Mg3Pt2Sn2 (C2/m, no. 12) was studied in ML-r²SCAN, where its resistivity times mean free path along best axis equals 13.6 ×10⁻¹⁶ Ω m².